Estimates for ideal, clean interfaces

When BAs(100) covered by SrTe(100) is calculated with ML-r2SCAN+rVV10, the work of separation is 0.72 J/m².
We ran ML-r2SCAN+rVV10 on CsH(110) covered by HfN(100) (remark: this method failed a lab check: work of separation) and found that its work of separation is 0.86 J/m².
We ran ML-r2SCAN+rVV10 on TaNi2(110) covered by MoN(10-11) and found that its work of separation is 3.9 J/m².
When Cmcm Pd3Te2(010) on I-4 Cu2ZnSnSe4(100) is calculated with ML-r2SCAN+rVV10 (remark: this method failed a lab check: work of separation), the work of separation is 1.04 J/m².
When BaO(100) covered by Rh(110) is calculated with ML-r2SCAN+rVV10 (remark: this method failed a lab check: work of separation), the work of separation is 1.84 J/m².
We ran ML-r2SCAN+rVV10 on UO3(110) covered by Ti2C(110) (remark: this method failed a lab check: work of separation) and found that its work of separation is 4.02 J/m².
We ran ML-r2SCAN+rVV10 on R-3m Y2C(0001) on R-3m RbHoO2(0001) (remark: this method failed a lab check: work of separation) and found that its work of separation is 0.24 J/m².
We ran ML-r2SCAN+rVV10 on P4/mmm PdHg(110) on I41/amd MoB(001) and found that its work of separation is 2.43 J/m².
When Fm-3m Rh(100) on C2/m Hf2Te(001) is calculated with ML-r2SCAN+rVV10, the work of separation is 3 J/m².
We ran ML-r2SCAN+rVV10 on cubic HfO2(110) covered by ZrPtGe(100) (remark: this method failed a lab check: work of separation) and found that its work of separation is 2.85 J/m².
When Na(110) covered by Ti5Se4(110) is calculated with ML-r2SCAN+rVV10, the work of separation is 0.67 J/m².
We ran ML-r2SCAN+rVV10 on Pb2ZrTiO6(100) [perovskite (110)] covered by Ti3AlN(110) (remark: this method failed a lab check: work of separation) and found that its work of separation is 3.26 J/m².